However they are worded, all statements below give machine-learned estimates of the named method's results, not calculations or measurements. Some random noise has been added.

According to ML-predicted r²SCAN, the relaxed adhesion energy (work per area to split the interface, minimized over which surface keeps the impurity) for the Sb (0001)/C40-type TaSi2 (10-11) stack with carbon at a coverage of 1.90 ML between the layers (remark: not checked against measurements) equals about 0.2 J m⁻².
Density functional theory with ML-predicted HSE06 puts the binding energy (positive if they attract) (between neutral defects) for a zirconium substitutional neighboring a hafnium interstitial defect (Zr_Si–Hfᵢ) in diamond cubic Si (Fd3̄m) at 1.6 eV.
The ML-predicted r²SCAN prediction for the segregation energy (minimum dopant energy over interface sites minus its energy within the semiconductor) of substitutional magnesium on the Si site at the interface that Si (100) forms with Lu0.8Ti0.2O1.6 (remark: an idealized interface; a learned potential made the glass) is -1.5 eV.
For the binding energy (positive if they attract) (between neutral defects) of the N interstitial neighboring a substitutional Fe dopant in diamond-cubic Ge, ML-predicted HSE06 yields 1.58 eV.
The ML-predicted HSE06 value of the complex binding energy (positive if bound) for neutral defects for calcium at a substitutional site adjacent to niobium in an interstitial position in Si is about 2.8 eV.
If you need the interface segregation energy (lowest-energy interface site minus semiconductor bulk site) for a single sodium interstitial sitting between the Sr5Si3 (relaxed from COD 8101453) film and the SiGe (100) surface (remark: an idealized interface), ML-predicted r²SCAN gives -1.4 eV.
Going by ML-predicted HSE06, the attachment energy (one extra neutral interstitial joining a neutral cluster, positive if bound) for the nickel interstitial added to the Be4V cluster in diamond-cubic Ge should be 1.58 eV.
Next is Al-ended 211 MAX-type Ti2AlN (0001) coated with In (101), with hydrogen at 1.14 monolayer coverage at the boundary (remark: not checked against measurements), where ML-predicted r²SCAN puts the relaxed interfacial work of separation at 0.57 J m⁻².
In ML-predicted r²SCAN, the relaxed separation energy per unit area associated with the Sc (0001)/CrB-type VB (111) stack with an amount of sulfur equivalent to 2/3 ML between the layers (remark: not checked against measurements) is 3.3 J m⁻².
In the ML-predicted HSE06 description of a scandium interstitial adjacent to a chromium interstitial (Sc_i–Cr_i) in zincblende Si0.5Ge0.5 (long-range-ordered alloy), the binding energy E_b for neutral pair from neutral constituents (> 0 is attractive) is 1.0 eV.
